ML estimates

With ML-r²SCAN, we obtain for tetragonal TaMnSe2 (space group I-42d, No. 122) a ΔH_f of -0.57 eV atom⁻¹. With ML-r²SCAN, we obtain for La2O2S (space group P-3m1) an optical dielectric constant calculated with r2SCAN of 4.80. With ML-r2SCAN+D3, we obtain for amorphous Ga19Sb7Si61Se13 (remark: a learned potential made the glass) a per-atom formation energy of -0.29 eV atom⁻¹. With ML-r2SCAN+rVV10, we obtain for a (212)-oriented orthorhombic SrCu2B4Rh2 surface (space group Pmmm, No. 47) a γ_surf of 1.68 J/m². With ML-RPBE, we obtain for a (10-2)-oriented triclinic Al4GeSi7 surface (space group P-1, No. 2) a RPBE-calculated hydrogen adsorption energy ΔE_H* of -0.33 eV. With an ML model of a dielectric-dependent hybrid + SOC, we obtain for the LaAlxY1−xO3 (x = 0.5)/lead metastannate interface on BiScS3(001) (remark: this method failed a lab check) an E_c(PbSnO3) - E_c(LaAl0.5Y0.5O3) of -3.01 eV. With ML-r²SCAN, we obtain for a (010)-oriented monoclinic HfPbO4 surface (space group P2/c, No. 13) an ionisation energy of 7.26 eV. With ML-r²SCAN, we obtain for orthorhombic IrRhLa2Ge4 (space group Amm2, No. 38) an elastic shear modulus of 41.0 GPa. Calculations on the (152) surface of KBC9N3F5 (space group Cm) with ML-r²SCAN yield a γ_surf of 0.10 J/m². With ML-HSE, we obtain for Sr3ZnO4 (space group R-3m) an ε_∞ of 3.48. Calculations on non-crystalline SiO2-SrO-TiO2 (20 mol% SrO and 14 mol% TiO2, balance SiO2) with ML-HSE (remark: a learned potential made the glass) yield an estimated bandgap with tail states of 4.64 eV. Calculations on a film of calcium stannate (010) (Pnma) on CaGeN2(110) (I-42d) with ML-r2SCAN+rVV10 with HSE06 band edges yield an E_v(CaSnO3) - E_v(CaGeN2) of -1.64 eV.